The ML-estimated static dielectric constant ε(0) of VZrYbO₆ (room temperature) is 14.7.
> what's the room-temperature ML-estimated lattice constant a of cubic Zn₂C (Fm3̄m, #225)?
5.034 Å
The ML-estimated thermal conductivity of Ag₆ZnSe₄ is of order 0.30 W/(m K).
The room-temperature ML-estimated index of refraction of monoclinic Cu₀.₁₄Mn₁.₈₆O₂ (C2/m, #12) is 2.13.